Estimated by a model fitted to DFT

Zn (10-10) covered by PrCd (111) was studied in estimated r2SCAN+rVV10, where its work of separation (WoS) equals 2.03 J/m².
MoO3 (100) covered by Na3PaF8 (110) was studied in estimated r2SCAN+rVV10, where its work of separation (WoS) equals 0.24 J/m².
Within estimated r2SCAN+rVV10, TaSi2 (10-10) covered by Hf3Ge2 (111) is found to have a work of separation (WoS) of 3.74 J/m².
Within estimated r2SCAN+rVV10, P21/m TaSe3(001) on Fm-3m MgO(100) (remark: this method failed a lab check: work of separation) is found to have a work of separation (WoS) of 0.37 J/m².
Within estimated r2SCAN+rVV10, BaMg2Sb2 (0001) covered by TaB (001) (remark: this method failed a lab check: work of separation) is found to have a work of separation (WoS) of 2.17 J/m².
ThNi2 (10-11) covered by Tc (0001) was studied in estimated r2SCAN+rVV10, where its work of separation (WoS) equals 3.72 J/m².
VNi3 (001) covered by Sn (100) was studied in estimated r2SCAN+rVV10, where its work of separation (WoS) equals 2.96 J/m².
Fm-3m LaSb(100) on P-3m1 Rb2PtC2(10-10) was studied in estimated r2SCAN+rVV10 (remark: this method failed a lab check: work of separation), where its work of separation (WoS) equals 0.26 J/m².
Within estimated r2SCAN+rVV10, rhombohedral MoS2 (0001) covered by TiIr3 (111) (remark: this method failed a lab check: work of separation) is found to have a work of separation (WoS) of 1.92 J/m².
Ca2PI (0001) covered by ScNi2 (111) was studied in estimated r2SCAN+rVV10 (remark: this method failed a lab check: work of separation), where its work of separation (WoS) equals 0.62 J/m².
TiS2 (0001) covered by Rh (110) was studied in estimated r2SCAN+rVV10 (remark: this method failed a lab check: work of separation), where its work of separation (WoS) equals 2.13 J/m².
SrPd5 (0001) covered by Pb (111) was studied in estimated r2SCAN+rVV10, where its work of separation (WoS) equals 2.73 J/m².
VN (100) covered by ScRh3 (111) was studied in estimated r2SCAN+rVV10, where its work of separation (WoS) equals 2.66 J/m².
Within estimated r2SCAN+rVV10, Cr3C2 (001) covered by ZrIr3 (100) is found to have a work of separation (WoS) of 6.21 J/m².
P-3m1 SrMg2Sb2(0001) on P42/mnm MgF2(101) was studied in estimated r2SCAN+rVV10, where its work of separation (WoS) equals 0.59 J/m².
CoSi (111) covered by NiSb (0001) was studied in estimated r2SCAN+rVV10, where its work of separation (WoS) equals 3.62 J/m².
Th (111) covered by BaAg2 (011) was studied in estimated r2SCAN+rVV10, where its work of separation (WoS) equals 1.39 J/m².
Within estimated r2SCAN+rVV10, Fe (110) on a TiAl-terminated Ti3AlC (001) substrate (remark: this method has passed no lab check, and failed one on pairs that react) is found to have an interfacial cleavage energy of 3.77 J/m².
Within estimated r2SCAN+rVV10, Tl2PtCl6 (100) covered by FePt (100) (remark: this method failed a lab check: work of separation) is found to have a work of separation (WoS) of 0.81 J/m².
Within estimated r2SCAN+rVV10, NdZn (111) covered by TiW (100) [bcc (100)] is found to have a work of separation (WoS) of 2.91 J/m².
Within estimated r2SCAN+rVV10, Ir (001) on a NiGe (011) substrate (remark: this method has passed no lab check, and failed one on pairs that react) is found to have an interfacial cleavage energy of 3.81 J/m².
Within estimated r2SCAN+rVV10, CaF2 (110) covered by LaSn3 (110) (remark: this method failed a lab check: work of separation) is found to have a work of separation (WoS) of 0.7 J/m².
ZrN (100) covered by MgB2 (10-11) was studied in estimated r2SCAN+rVV10, where its work of separation (WoS) equals 1.73 J/m².
Within estimated r2SCAN+rVV10, VNi3 (101) covered by Ta2Te3 (20-1) is found to have a work of separation (WoS) of 1.83 J/m².